Estimated by a model fitted to DFT

| Formula | Space group | System | Functional | Long-range migration barrier [eV] |
|---|---|---|---|---|
| ZrO2 | P42/nmc | vacancy-mediated S diffusion, tetragonal, on O's site, paired with a vacancy of O, charge +2 | ML-HSE06 | 1.47 |